- In2MoO6 (P42/mnm): ML-r2SCAN meta-GGA Fröhlich coupling constant α for holes 3.02
- Hf3O3N2 (Cmcm): ML-r2SCAN meta-GGA Fröhlich coupling constant α for holes 2.05
- BaSn2O3 (P21/c): ML-r2SCAN+rVV10 and r2SCAN Fröhlich coupling constant α for holes 1.89
- Zr3Ta8Sn14Pd10Au4 (I-4): ML-r2SCAN meta-GGA Fröhlich coupling constant α for holes 0.209
- C6H7ClN2O2 (P-1): ML-r2SCAN meta-GGA Fröhlich coupling constant α for holes 5.8
- ZnGa2GeAs2P2 (P-1): ML-r2SCAN meta-GGA Fröhlich coupling constant α for holes 0.152
- GdGa2O4I (P-1): ML-r2SCAN meta-GGA Fröhlich coupling constant α for holes 4.0
- Mg2BiNbO6 (Cmc21): ML-r2SCAN meta-GGA Fröhlich coupling constant α for holes 6.1
- SrY4BeO8 (C2/m): ML-r2SCAN meta-GGA Fröhlich coupling constant α for holes 5.6
- ZnBi2O4 (Fd-3m): ML-r2SCAN meta-GGA Fröhlich coupling constant α for holes 3.16
- cesium fluorosulfinate (CsSO2F) (Pnma): ML-r2SCAN meta-GGA Fröhlich coupling constant α for holes 18.4
- Sn2SmAl3O8 (P321): ML-r2SCAN meta-GGA Fröhlich coupling constant α for holes 4.7
- RbHoZnSe3 (Cmcm): ML-r2SCAN+rVV10 and r2SCAN Fröhlich coupling constant α for holes 2.18
- GeAsPO4 (P-1): ML-r2SCAN meta-GGA Fröhlich coupling constant α for holes 3.8
- AuO (P41212): ML-r2SCAN meta-GGA Fröhlich coupling constant α for holes 0.211
- Li2ZrGeSe4 (P3m1): ML-r2SCAN+rVV10 and r2SCAN Fröhlich coupling constant α for holes 1.33